Q: What does ML-DFT (r2SCAN) give for hexagonal Hf3NiRu2Pt3 [P-62m]?
A: The width of hyperbolic range is 0.000 eV.